orthorhombic SrCuIn2 (space group Cmcm) was studied in ML-r²SCAN, where its intrinsic resistivity at 300 K equals 19.6 μΩ·cm.
Within ML-r²SCAN, the interface between Pd3Au and SiO2 (remark: a learned potential made the glass) is found to have a rigid work of separation of 0.32 J/m².
Within ML-HSE, a (100) slab of monoclinic Sb2O3 (diantimony trioxide) (space group P2_1/m) (from the bulk band edges) is found to have an E_vac − E_VBM of 5.68 eV.
Within ML-r2SCAN+rVV10, 1L-GeS in contact with Nb2CS2 is found to have an unrelaxed W_sep of 0.35 J/m².